Estimated by a model fitted to DFT

Formula & Theory & Remark & Interfacial work of separation [J/m²] \\
\hline
I4/mmm SnF₄(001) covered by F4̄3m CdTe(100) & surrogate r2SCAN+rVV10 & - & 0.18 \\
Fd3̄m Lu₂Ti₂O₇(100) covered by Cmmm Ta₅B₆(010) & surrogate r2SCAN+rVV10 & this method failed a lab check: work of separation & 1.43 \\